Machine-learning estimates for known or invented materials

We ran ML-r2SCAN+rVV10 shifted to the HSE06 gap on La6RhBr10 [P-1] and found that its refractive index in the long-wavelength limit is 2.8.